Li4Ac4Te2SeSO4 (space group P-42m) by ML-r²SCAN => me* (∥ ab) 0.4 m0
sodium mercury oxide Na2HgO2 (space group I4/mmm) by ML-r²SCAN => me* (∥ ab) 1.0 m0